Surrogate-model predictions

With estimated r2SCAN+rVV10, we obtain for P-62m CaAgAs(10-10) on P63mc BeO(11-20) an ideal work of separation of 0.61 J m⁻².

With estimated r2SCAN+rVV10, we obtain for cubic Pd(100)/cubic TiW(100) [bcc (100)] an ideal work of separation of 5.22 J m⁻².

Calculations on a film of Au(111) on NbB(111) with estimated r2SCAN+rVV10 (remark: this method has passed no lab check, and failed one on pairs that react) yield an ideal work of separation of 2.87 J m⁻².

With estimated r2SCAN+rVV10, we obtain for P-3m1 Ti2O(01-11) on Pm-3m YAg(100) an ideal work of separation of 2.29 J m⁻².